Surrogate-model predictions

Within estimated HSE06, F on O's site next to interstitial Fe in α-Al2O3 is found to have a pair binding energy (F_O(-1) + Fe_i(0) + 2 e⁻ → F_O–Fe_i(-3)) of 1.43 eV.
Within ML-predicted HSE06, the Ca_Ti-N_i pair in rutile TiO2 is found to have a pair binding energy at total charge 0 of 0.5 eV.
A nearest-neighbor pair of a Ti_Si substitution and boron replacing a silicon atom in Si-I was studied in estimated HSE06, where its binding energy (positive if they attract) (B_Si(-1) + Ti_Si(0) → B_Si–Ti_Si(-1)) equals 0.15 eV.
Within surrogate HSE06, the first-neighbour pair formed by the Ca-on-Al substitution and N at an interstitial site in wurtzite AlN is found to have a binding energy (positive if they attract) (Ca_Al(0) + N_i(+1) → Ca_Al–N_i(+1)) of 1.24 eV.